Rough figures, taken from calculations and perturbed at random

| Crystal | Space group | Case | Method | Remark | Result |
|---|---|---|---|---|---|
| sphalerite zinc telluride | - | Al_{Zn}–Al_{Zn} center | approximate HSE06 | - | binding energy E_b (E_F = E_v + E_g/2, energy cost of separating the pair) -0.02 eV |
| 4H-carborundum | - | Al_{Si}–As_{Si} center | approximate HSE06 | - | binding energy E_b (p-type limit, E_F = E_v, energy cost of separating the pair) 0.09 eV |
| Si2N2O | Cmc21 | F on O's site next to interstitial H | approximate HSE06 | - | binding energy E_b (n-type limit, E_F = E_c, energy cost of separating the pair) 0.43 eV |
| red copper oxide | Pn-3m, No. 224 | Cl_{O}–Cl_{O} center | approximate HSE06 | the host may rearrange around Cl_O(-1) | binding energy E_b (Cl_{O}^{-} + Cl_{O}^{-} -> (Cl_{O}–Cl_{O})^{2-}, energy cost of separating the pair) 0.81 eV |
| zinc-blende Si0.5Ge0.5 | - | P_{Ge}–P_{Si} center, alloy with ordered site occupancy | approximate HSE06 | P_Ge–P_Si(+2) can rearrange into a lower defect; P_Ge–P_Si can rearrange into a lower defect; P_Si(+1) can rearrange into a lower defect | binding energy E_b (p-type limit, E_F = E_v, energy cost of separating the pair) -0.66 eV |
| hafnon (hafnium(IV) silicate) | - | F_{O}–V_{Hf} center | approximate HSE06 | the host may rearrange around F_O–v_Hf(+1) | binding energy E_b (F_{O}^{+} + V_{Hf}^{0} -> (F_{O}–V_{Hf})^{+}, energy cost of separating the pair) 1.06 eV |
| theta-Al2O3 | C2/m | Hf on Al's site next to N on O's site | approximate HSE06 | - | binding energy E_b (Hf_{Al}^{0} + N_{O}^{-} -> (Hf_{Al}–N_{O})^{-}, energy cost of separating the pair) 0.14 eV |
| 2H-WSe2 | P63/mmc | N on Se's site next to Re on W's site | approximate HSE06 | the donor level of Re_W is probably too deep | binding energy E_b (N_{Se}^{-} + Re_{W}^{+} -> (N_{Se}–Re_{W})^{0}, energy cost of separating the pair) -0.06 eV |
| w-aluminium nitride | - | Be_{Al}–Li_{Al} center | approximate HSE06 | - | binding energy E_b (neutral pair from neutral constituents, energy cost of separating the pair) 0.2 eV |
| wurtzite zinc monoxide | - | Mg_{Zn}–V_{O} center | approximate HSE06 | - | binding energy E_b (Mg_{Zn}^{0} + V_{O}^{0} -> (Mg_{Zn}–V_{O})^{0}, energy cost of separating the pair) -0.6 eV |
| m-zirconium(IV) oxide | - | N_{O}–V_{O} center | approximate HSE06 | - | binding energy E_b (n-type limit, E_F = E_c, energy cost of separating the pair) -0.27 eV |
| wurtzite gallium mononitride | P63mc, No. 186 | Ca_{Ga}–Zn_{Ga} center | approximate HSE06 | - | binding energy E_b (neutral pair from neutral constituents, energy cost of separating the pair) 0.25 eV |